a-Hf0.43Al0.38Si0.19O1.061N0.499 was studied in ML-r²SCAN with HSE06's shift (remark: a learned potential made the glass; this method failed a lab check), where its estimated Tauc gap equals 4.15 eV.

Ba3CrO6 [Cmc21, orthorhombic] was studied in ML-HSE, where its electronic permittivity equals 3.59.

Within ML-r²SCAN+rVV10, CoRb2S5Te6Y6 [Cm, monoclinic] (at 300 K) is found to have an isotopically pure lattice thermal conductivity of 1.22 W/(m K).

CsInPo2 [I4/mcm, tetragonal] was studied in ML-r²SCAN+rVV10, where its mean electron effective mass equals 0.29 electron masses.

Within ML-r²SCAN+rVV10, MoS4Zn [I-4, tetragonal] is found to have a shear modulus of 14.2 GPa.

The (101) surface of ZnAl2SnSb4 [I-42m] (from the bulk band edges) was studied in ML-r²SCAN+rVV10, where its ionization potential equals 4.69 eV.

Within ML-HSE, Li3Sr2MgCsSb2 [Amm2] is found to have an estimated band gap of 0.04 eV.

Within ML-r²SCAN, BrCl8CsH2 [C2/m, monoclinic] is found to have a mean electron effective mass of 1.73 electron masses.

Within ML-r²SCAN, LiLu2AsSe2 [I-4m2] is found to have an estimated band gap of 0.61 eV.

single-layer ZrSe2 contacted by W(111) was studied in ML-r²SCAN+rVV10 with HSE06 band edges (remark: this method failed a lab check), where its electron barrier equals 0.34 eV.

amorphous GaScO3 on InGaAs2 was studied in ML-r²SCAN with hybrid band edges (remark: a learned potential made the glass; this method failed a lab check), where its electron barrier equals 1.97 eV.

a-(GeO2)0.663(ZrO2)0.232(Bi2O3)0.105 was studied in ML-r²SCAN+rVV10 (remark: a learned potential made the glass), where its formation energy equals -2.07 eV/atom.

Within ML-r²SCAN, a neutral Al vacancy in Al2C5N3 [R-3m] (Al-rich) is found to have a formation energy of 3.34 eV.

Within ML-HSE06+SOC, the ZnO/AlGaN (Al content 87.5%) heterojunction, strained to ZnO (0001) (remark: this method failed a lab check) is found to have an electron barrier from the first layer into the second of 1.42 eV.

CsRb5Te3 [Pnma, orthorhombic] was studied in ML-r²SCAN, where its bulk modulus equals 11.9 GPa.

Within ML-r²SCAN+U, Li3MgO6P [Pnma, orthorhombic] (remark: without LO-TO splitting) is found to have a highest zone-center phonon frequency of 1115 cm⁻¹.

The (110) surface of LuGe2 [Cmcm] was studied in an ML model of the study of adsorption in HSE06 (starting from r²SCAN's structures), where its adsorption energy of S by HSE06 equals -1.80 eV.

Within ML-r²SCAN+rVV10, H5Li7OTe [P212121, orthorhombic] is found to have an estimated band gap of 3.68 eV.

Within ML-r²SCAN, the ordered TiSn1.5Si0.5(100) surface [Pmma, orthorhombic] is found to have a surface energy of 0.87 J/m².

Within ML-r²SCAN, the CRh5(111) surface [C2/m, monoclinic] is found to have a work function of 4.96 eV.

Within ML-r²SCAN with HSE06's shift, a-(ZrO2)0.71(SiO2)0.23(BaO)0.06 (remark: a learned potential made the glass; this method failed a lab check) is found to have an estimated Tauc gap of 5.31 eV.

Within ML-r²SCAN+D4, La6P2IrBr5 [Cm] is found to have an estimated band gap of 0.00 eV.

the Nowotny phase NNb5Si3(21-30) surface was studied in ML-RPBE, where its adsorption energy of O by RPBE equals -1.51 eV.

Within an ML model of a dielectric-dependent hybrid+SOC, the SrZr0.75Sn0.25O3/BaTiO3 heterojunction, strained to Ba0.5Sr0.5TiO3 (001) (remark: this method failed a lab check) is found to have an electron barrier from the first layer into the second of -2.31 eV.